Machine-learning estimates, not calculations

Formula	Functional	Remark	W<sub>sep</sub> [J/m²]
TiRu(110) (Pm-3m) with an YIr<sub>2</sub>(111) (Fd-3m) overlayer	surrogate r²SCAN+rVV10	-	3.76
IrGe(001) (Pnma) with a MgPd(110) (Pm-3m) overlayer	surrogate r²SCAN+rVV10	-	2.45
ScPt<sub>3</sub>(111) (Pm-3m) with a Th(111) (Fm-3m) overlayer	surrogate r²SCAN+rVV10	-	3.84
NaF(100) (Fm-3m) with a Ta<sub>3</sub>B<sub>2</sub>(100) (P4/mbm) overlayer	surrogate r²SCAN+rVV10	this method failed a lab check: work of separation	1.05
AgCd<sub>2</sub>GaS<sub>4</sub>(100) (Pmn2<sub>1</sub>) with a CoSi(100) (P2<sub>1</sub>3) overlayer	surrogate r²SCAN+rVV10	this method failed a lab check: work of separation	1.33
InP(100) (F-43m) with an YPt<sub>3</sub>(110) (Pm-3m) overlayer	surrogate r²SCAN+rVV10	this method failed a lab check: work of separation	3.48
Co<sub>2</sub>MnSi(110) (Fm-3m) with an In(101) (I4/mmm) overlayer	surrogate r²SCAN+rVV10	-	2.16
CuZn(110) on a Nb<sub>2</sub>O<sub>5</sub>(110) (B-type pentoxide type) substrate	surrogate r²SCAN+rVV10	this method failed a lab check: a work of adhesion's change between two substrates	0.88
Fm-3m LuS(100) on Pnma Cr3C2(100)	surrogate r²SCAN+rVV10	-	2.87
Ca(001) on PtSi(111) (MnP structure)	surrogate r²SCAN+rVV10	this method has passed no lab check, and failed one on pairs that react	2.3
Ir(001) on a TiC(001) (rock salt type) substrate	surrogate r²SCAN+rVV10	this method has passed no lab check, and failed one on pairs that react	3.97
Ag(111) on a V<sub>2</sub>C(110) (ζ-Fe2N type) substrate	surrogate r²SCAN+rVV10	this method has passed no lab check, and failed one on pairs that react	2.53
CdS(11-20) (P6<sub>3</sub>mc) with a Ta(110) (Im-3m) overlayer	surrogate r²SCAN+rVV10	this method failed a lab check: work of separation	2.55
Cr<sub>5</sub>B<sub>3</sub>(112) (I4/mcm) with a FeAl<sub>6</sub>(001) (Cmcm) overlayer	surrogate r²SCAN+rVV10	-	4.35
Rb<sub>2</sub>ZnCl<sub>4</sub>(001) (Pnma) with a Mo<sub>2</sub>C(101) (Pbcn) overlayer	surrogate r²SCAN+rVV10	this method failed a lab check: work of separation	0.76
Ho<sub>2</sub>O<sub>2</sub>Se(0001) (P-3m1) with a Bi<sub>2</sub>Ti<sub>4</sub>O<sub>11</sub>(20-1) (C2/c) overlayer	surrogate r²SCAN+rVV10	-	0.89